formula & symmetry & functional & remark & estimated band gap with SOC [eV] \\
\hline
tetragonal AsBaPtZn & P4/nmm & ML-r2SCAN+rVV10 & - & 0.00 \\
Sm3ScSb4 & P2/c & ML-r2SCAN+rVV10 & 4f levels left out & 0.00 \\
hexagonal YCo(CN)$_{6}$ (yttrium hexacyanocobaltate) & P6$_{3}$/mmc & ML-HSE & - & 6.03 \\
Ga6Co10Pd2Pt15F3 & I23 & ML-r²SCAN & - & 0.00 \\
orthorhombic BeCl$_{5}$Rb$_{3}$ & Pnna & ML-HSE & - & 6.60 \\
orthorhombic F$_{7}$KMoSn & Pmna & ML-r²SCAN & - & 1.87 \\
orthorhombic Ag$_{2}$AlS$_{4}$Y & Imma & ML-HSE & - & 1.53 \\
monoclinic HfN$_{4}$Nb$_{2}$Pr & P2/m & ML-r²SCAN & 4f levels left out & 0.00 \\
triclinic Ga$_{2}$InLi$_{3}$O$_{6}$ & P1 & ML-r2SCAN+U & - & 3.36 \\
monoclinic ClI$_{2}$Rh & C2/m & ML-HSE & - & 1.86 \\
tetragonal HfS$_{12}$Sn$_{4}$Ti$_{3}$ & I4mm & ML-HSE & - & 0.72 \\
orthorhombic CuGaSi$_{2}$ & Cmmm & ML-r²SCAN & - & 0.01 \\
orthorhombic Cs$_{2}$PdS$_{2}$ & Immm & ML-r2SCAN+rVV10 & - & 1.26 \\
MnSi3P5 & P1 & ML-r²SCAN & - & 0.33 \\
triclinic NaTe$_{4}$Ti$_{2}$ & P-1 & ML-r2SCAN+rVV10 & - & 0.02 \\
orthorhombic O$_{5}$RuTm$_{2}$ & Pnma & ML-HSE & 4f levels left out & 1.89 \\
Ca21In16Sb29As & P63/m & ML-r2SCAN+rVV10 & - & 0.16 \\
tetragonal Br$_{2}$Cl$_{4}$PtRb$_{2}$ & I4/mmm & ML-HSE & - & 2.36 \\
rhombohedral Cd$_{3}$CrO$_{6}$ & R3 & ML-r2SCAN+U & - & 0.74 \\
tetragonal AlAuMg$_{6}$ & I4/mmm & ML-r²SCAN & - & 0.00 \\
cubic Co$_{6}$CuNi$_{2}$S$_{12}$ & Fd-3m & ML-r²SCAN & - & 0.00 \\
CaFe2O4-type BaHo$_{2}$O$_{4}$ & - & ML-HSE & 4f levels left out & 4.75 \\
ScVCo2Sb2 & Pmn21 & ML-r²SCAN & - & 0.74 \\
trigonal As$_{3}$Ga$_{2}$O$_{12}$Pb$_{3}$Tl & P-3 & ML-r2SCAN+rVV10 & - & 3.08 \\
triclinic TiP$_{2}$O$_{7}$ (titanium pyrophosphate) & P-1 & ML-r²SCAN & - & 3.37 \\
tetragonal Hf$_{6}$O$_{16}$SnZr & P-42m & ML-HSE & - & 5.88 \\
rhombohedral BaPt$_{2}$Se$_{3}$ & R-3m & ML-r2SCAN+rVV10 & - & 0.78 \\
Ca3Sc3PdAu7 & Pc & ML-r²SCAN & - & 0.00 \\
C12H13SiO8 & P-1 & ML-HSE & - & 3.46 \\
Si10H10ClN3O2S & Cc & ML-HSE & - & 3.87 \\
cubic Ba$_{2}$NaS$_{12}$Sb$_{2}$Sc$_{2}$Tl & Fm-3m & ML-HSE & - & 0.97 \\
Y2Cu2Sn & Immm & ML-r²SCAN & - & 0.00 \\